The following values are all machine-learning estimates of the named functional's results, rather than calculations or measurements. Some random noise has been added.

Going by estimated r2SCAN, the interface segregation energy for titanium at an interstitial site at the TaNi2Ga/Si(110) interface (remark: an idealized interface) should be -1.9 eV.
The predicted solute segregation energy (energy with the dopant at its preferred interface site less that with it in the semiconductor) for a single sulfur interstitial placed at the Ta2Co (relaxed from COD 1524529)-on-Si(001) interface (remark: an idealized interface), using estimated r2SCAN, is -1.5 eV.
The energy of segregation (dopant at the optimal interface site minus dopant in the semiconductor) that estimated r2SCAN assigns to indium on a host lattice site at the boundary between Si(111) and a film of Ag3Sb (remark: an idealized interface) is -1.2 eV.
Result for a substitutional bismuth atom at the interface between NbC and Si(001) (remark: an idealized interface), estimated r2SCAN level, segregation energy (dopant energy at the best interface site minus that inside the semiconductor): -0.89 eV.
For the Al_Si substitutional defect where Er5Si3 (Mn5Si3 type) meets Si(001) (remark: an idealized interface), the interface segregation energy (lowest-energy interface site minus semiconductor bulk site) expected from estimated r2SCAN is -1.3 eV.
As for the PdSi/Si(110) heterointerface hosting an extra oxygen atom between lattice sites (remark: an idealized interface), the interfacial dopant segregation energy with estimated r2SCAN comes out at -0.4 eV.
The estimated r2SCAN number for the interfacial dopant segregation energy of a single cobalt interstitial at the junction of Ga (α-gallium) and Ge(001) (remark: an idealized interface) is -2.0 eV.
[estimated r2SCAN] The segregation energy (final minus initial energy as the dopant leaves the semiconductor interior for the best interface site) for phosphorus occupying one Si site at the Zn/Si(110) interface (remark: an idealized interface) is about -1.21 eV.
Based on estimated r2SCAN, the bulk-to-interface segregation energy for the titanium interstitial at the interface of Si(111) with an overlayer of W (remark: an idealized interface) is estimated at -1.8 eV.
Estimated r2SCAN interfacial dopant segregation energy for an interstitial niobium atom at an interface site in the Pt2Ge/Ge(111) stack (remark: an idealized interface): -2.3 eV.
Turning to one zinc atom in an interstitial position where La meets Si(110) (remark: an idealized interface), the estimated r2SCAN bulk-to-interface transfer energy (dopant energy at the best interface site minus that in the semiconductor) amounts to about -2.2 eV.
The entry for Lu (hcp) on Si(111) with interstitial titanium at the interface (remark: an idealized interface) records the estimated r2SCAN solute segregation energy (energy with the dopant at its preferred interface site less that with it in the semiconductor) as -2.7 eV.
The value we adopt for the estimated r2SCAN bulk-to-interface segregation energy of titanium at an interstitial site at the interface of Si(001) with an overlayer of Sc3Si5 (remark: an idealized interface) is -1.8 eV.
Note that the estimated r2SCAN interface segregation energy (lowest-energy interface site minus semiconductor bulk site) for germanium at a site normally held by Si at the Si(110) face beneath a layer of Ni2Ge (remark: an idealized interface) is 0.07 eV.
This section concerns one zinc atom in place of a host Si atom at the boundary between Si(001) and a film of Pb (remark: an idealized interface), whose interface segregation energy in estimated r2SCAN is -1.4 eV.
